Estimates for ideal, clean interfaces

P6<sub>3</sub>22 Ni<sub>3</sub>N(0001)/R-3 ScCl<sub>3</sub>(0001) stack / ML-predicted r²SCAN+rVV10 (remark: this method failed a lab check: work of separation) / work of separation: 0.45 J/m2
Pna2<sub>1</sub> MgGeN<sub>2</sub>(100)/R-3m RbLaO<sub>2</sub>(0001) stack / ML-predicted r²SCAN+rVV10 / work of separation: 0.35 J/m2
I4/mmm In(101)/Pnma MgB<sub>4</sub>(001) stack / ML-predicted r²SCAN+rVV10 (remark: this method failed a lab check: work of separation) / work of separation: 1.49 J/m2
P-6m2 TaN(10-10)/I4<sub>1</sub>md TaP(103) stack / ML-predicted r²SCAN+rVV10 / work of separation: 1.04 J/m2
Fm-3m Ir(111) on P6/mmm SrAg5(11-21) / ML-predicted r²SCAN+rVV10 / work of separation: 2.87 J/m2
Pm-3m CsPbBr<sub>3</sub>(110)/P6<sub>3</sub>/m Ba<sub>4</sub>Ta<sub>2</sub>O<sub>9</sub>(10-10) stack / ML-predicted r²SCAN+rVV10 / work of separation: 0.45 J/m2
CoAl(110) coating on Ti-ended Ti<sub>2</sub>SC(0001) / ML-predicted r²SCAN+rVV10 (remark: this method has passed no lab check, and failed one on pairs that react) / work of separation: 4.56 J/m2
P4/nmm CaHI(001)/P-4m2 InGaAs<sub>2</sub>(001) [zincblende (100)] stack / ML-predicted r²SCAN+rVV10 / work of separation: 0.34 J/m2
I4/m Zr<sub>5</sub>Te<sub>4</sub>(100)/Fm-3m PaN(100) stack / ML-predicted r²SCAN+rVV10 / work of separation: 0.91 J/m2
I4/mmm Pa(110) on Pm-3m ErMg(100) / ML-predicted r²SCAN+rVV10 / work of separation: 2.63 J/m2
P2<sub>1</sub>/m MoTe<sub>2</sub>(001)/Pm-3m TiRu(100) stack / ML-predicted r²SCAN+rVV10 / work of separation: 2.17 J/m2
P6<sub>3</sub>/mmc WB<sub>2</sub>(0001)/Cmcm VB(010) stack / ML-predicted r²SCAN+rVV10 / work of separation: 6.58 J/m2
Fd-3m MgAl<sub>2</sub>O<sub>4</sub>(110)/Fm-3m RbH(110) stack / ML-predicted r²SCAN+rVV10 / work of separation: 1.03 J/m2
P-3m1 SrZn<sub>2</sub>P<sub>2</sub>(0001)/Fm-3m SrF<sub>2</sub>(110) stack / ML-predicted r²SCAN+rVV10 / work of separation: 0.46 J/m2
I4/mcm V5Si3(110) on I41/amd GdVO4(100) / ML-predicted r²SCAN+rVV10 (remark: this method failed a lab check: work of separation) / work of separation: 2.16 J/m2
P63/mmc V2GaC(0001) on Pm-3m PrB6(111) / ML-predicted r²SCAN+rVV10 / work of separation: 4.02 J/m2
Pm-3m YbIn(110)/Fd-3m LiGa(111) stack / ML-predicted r²SCAN+rVV10 / work of separation: 1.24 J/m2
Fd-3m Fe<sub>3</sub>O<sub>4</sub>(110)/Cmcm LaRh(010) stack / ML-predicted r²SCAN+rVV10 / work of separation: 2.14 J/m2
I4/mcm Mo<sub>5</sub>Si<sub>3</sub>(110)/F-43m Li<sub>2</sub>AgSb(110) stack / ML-predicted r²SCAN+rVV10 (remark: this method failed a lab check: work of separation) / work of separation: 1.94 J/m2
P-4m2 AlInAs<sub>2</sub>(100) [zincblende (110)]/P2<sub>1</sub>/c As<sub>2</sub>S<sub>3</sub>(010) stack / ML-predicted r²SCAN+rVV10 / work of separation: 0.46 J/m2
R3c LiTaO<sub>3</sub>(11-20)/R3m InSe(0001) stack / ML-predicted r²SCAN+rVV10 / work of separation: 0.27 J/m2
Al(001) on Al-ended V2AlC(0001) (211 MAX structure) / ML-predicted r²SCAN+rVV10 (remark: this method has passed no lab check, and failed one on pairs that react) / work of separation: 2.34 J/m2
P6/mmm YSi2(11-20) on C2/m BiSe2(10-1) / ML-predicted r²SCAN+rVV10 (remark: this method failed a lab check: work of separation) / work of separation: 1.07 J/m2
I-42d SiO<sub>2</sub>(001)/P2/c ScNbO<sub>4</sub>(010) stack / ML-predicted r²SCAN+rVV10 / work of separation: 2.38 J/m2